Ba2MnGeO6 (R3), at 300 K / ML-r2SCAN+U / upper cut-off frequency enclosing 50% of the integrated spectral thermal conductivity κ(ω): 56.4 1/cm
NdY2ScS3O3 (Pnma) / ML-r2SCAN meta-GGA / stabilisation energy of the electron polaron: 123 meV